{"formula": "W (110)/andalusite-type Al2SiO5 (101)", "xc": "ML-r2SCAN+rVV10", "remark": "this method failed a lab check", "reversible work per unit area to separate the interface into two free surfaces [J/m^2]": 1.24}
{"formula": "V (110)/MnP-type NiGe (210)", "xc": "ML-r2SCAN+rVV10", "remark": "this method failed a lab check", "reversible work per unit area to separate the interface into two free surfaces [J/m^2]": 3.72}
{"formula": "Al3Sc(111) on OsB2(210) (ruthenium diboride structure)", "xc": "ML-r2SCAN+rVV10", "remark": "this method failed a lab check", "reversible work per unit area to separate the interface into two free surfaces [J/m^2]": 3.04}
{"formula": "Bi(0001) on Mo5Si3(101) (W5Si3 structure)", "xc": "ML-r2SCAN+rVV10", "remark": "this method failed a lab check", "reversible work per unit area to separate the interface into two free surfaces [J/m^2]": 1.54}
{"formula": "CuAu (101)/BaO-terminated cubic perovskite-type BaZrO3 (001)", "xc": "ML-r2SCAN+rVV10", "remark": "this method failed a lab check", "reversible work per unit area to separate the interface into two free surfaces [J/m^2]": 0.80}
{"formula": "Ni (001)/rock salt-type BaO (001)", "xc": "ML-r2SCAN+rVV10", "remark": "this method failed a lab check", "reversible work per unit area to separate the interface into two free surfaces [J/m^2]": 1.18}
{"formula": "Ni (001)/orthorhombic perovskite-type YAlO3 (010)", "xc": "ML-r2SCAN+rVV10", "remark": "this method failed a lab check", "reversible work per unit area to separate the interface into two free surfaces [J/m^2]": 2.36}
{"formula": "Re (0001)/scheelite-type CaMoO4 (001)", "xc": "ML-r2SCAN+rVV10", "remark": "this method failed a lab check", "reversible work per unit area to separate the interface into two free surfaces [J/m^2]": 1.15}
{"formula": "Sb (0001)/scheelite-type CaWO4 (112)", "xc": "ML-r2SCAN+rVV10", "remark": "this method failed a lab check", "reversible work per unit area to separate the interface into two free surfaces [J/m^2]": 0.31}
{"formula": "Zn(0001) on S-ended Ti2SC(0001) (211 MAX structure)", "xc": "ML-r2SCAN+rVV10", "remark": "this method failed a lab check", "reversible work per unit area to separate the interface into two free surfaces [J/m^2]": 1.09}
{"formula": "Pt(111) on CoSi(001) (FeSi structure)", "xc": "ML-r2SCAN+rVV10", "remark": "this method failed a lab check", "reversible work per unit area to separate the interface into two free surfaces [J/m^2]": 4.11}
{"formula": "Cu3Au(111) on TiSi(210) (FeB structure)", "xc": "ML-r2SCAN+rVV10", "remark": "this method failed a lab check", "reversible work per unit area to separate the interface into two free surfaces [J/m^2]": 2.78}